Machine-learning estimates, not calculations

[estimated r2SCAN+rVV10] Pd3Te2(010)/cubic PbTiO3(100) interface (remark: this method failed a lab check: work of separation): ideal work of separation (W_sep) = 1 J/m2
[estimated r2SCAN+rVV10] Pnma Ni2Si(100) on I4/mcm Mo5Ge3(110): ideal work of separation (W_sep) = 4 J/m2
[estimated r2SCAN+rVV10] Ni2In3(0001)/LuIr2(111) interface: ideal work of separation (W_sep) = 2.8 J/m2
[estimated r2SCAN+rVV10] TiSi2(001) [Fddd]/MgCl2(0001) interface (remark: this method failed a lab check: work of separation): ideal work of separation (W_sep) = 0.3 J/m2
[estimated r2SCAN+rVV10] Na(110)/FeRh(111) interface: ideal work of separation (W_sep) = 1.6 J/m2
[estimated r2SCAN+rVV10] CeO2(111)/ScVO4(101) interface: ideal work of separation (W_sep) = 1.2 J/m2
[estimated r2SCAN+rVV10] Ir(111) on MoC(10−10) (tungsten carbide structure) (remark: this method has passed no lab check, and failed one on pairs that react): separation work = 4.8 J/m2
[estimated r2SCAN+rVV10] ZnGeP2(110)/Y3TaO7(100) interface: ideal work of separation (W_sep) = 0.9 J/m2
[estimated r2SCAN+rVV10] ScGe2(021)/TiAl(101) interface: ideal work of separation (W_sep) = 2.8 J/m2
[estimated r2SCAN+rVV10] ZnF2(110)/cubic CdS(110) interface: ideal work of separation (W_sep) = 0.4 J/m2
[estimated r2SCAN+rVV10] ThNi2(10-10)/W2C(101) interface: ideal work of separation (W_sep) = 5 J/m2
[estimated r2SCAN+rVV10] Li2Te(110)/Ca4Sb2O(001) interface: ideal work of separation (W_sep) = 0.4 J/m2
[estimated r2SCAN+rVV10] hexagonal La(0001)/IrGe4(0001) interface: ideal work of separation (W_sep) = 3.1 J/m2
[estimated r2SCAN+rVV10] HgIn(11-20)/CuAu(001) interface: ideal work of separation (W_sep) = 2.3 J/m2
[estimated r2SCAN+rVV10] VIr3(111)/NbSe2(0001) interface: ideal work of separation (W_sep) = 1.8 J/m2
[estimated r2SCAN+rVV10] β-W(110)/MoGe2(001) interface: ideal work of separation (W_sep) = 4.6 J/m2
[estimated r2SCAN+rVV10] AuSn4(001)/ZrRu(110) interface: ideal work of separation (W_sep) = 2.6 J/m2
[estimated r2SCAN+rVV10] Cu3VS4(100)/SnO(001) interface: ideal work of separation (W_sep) = 0.7 J/m2
[estimated r2SCAN+rVV10] WC(10-11)/Zr(0001) interface: ideal work of separation (W_sep) = 4.7 J/m2
[estimated r2SCAN+rVV10] P6422 TaSi2(0001) on I4/mmm Na2HgO2(001) (remark: this method failed a lab check: work of separation): ideal work of separation (W_sep) = 1.7 J/m2
[estimated r2SCAN+rVV10] RbNdS2(0001)/Cr2O3(0001) interface: ideal work of separation (W_sep) = 0.6 J/m2
[estimated r2SCAN+rVV10] CrB(111)/Ti6Ge5(110) interface: ideal work of separation (W_sep) = 3.9 J/m2
[estimated r2SCAN+rVV10] Ba2ZnN2(001)/Cs2O(0001) interface: ideal work of separation (W_sep) = 0.2 J/m2
[estimated r2SCAN+rVV10] CaMgC2O6(10-14)/NaNO3(10-14) interface: ideal work of separation (W_sep) = 0.9 J/m2